Estimates, from a fitted model

Columns: ML-estimated Debye characteristic temperature [kelvins]; ML-estimated ΔH_f [eV/atom]; ML-estimated thermal conductivity κ [W/(cm K)]
Sn4.19Sb0.8Pd1.91Te3.1: 184 -0.36 0.113
Zn0.5Cu0.5O: 386 -1.27 0.064
Fe1.62Co1.38Ge0.75Sb0.25: 359 -0.15 0.164
Si3N3.9Sb0.1: 890 -1.18 0.371
Yb3Sb4Be2: 209 -0.75 0.0217
CrOs4As12: 348 -0.25 0.0423
Zr0.3Nb2.7CrS6: 409 -1.28 0.0285
LaB7Mo3: 672 -0.52 0.246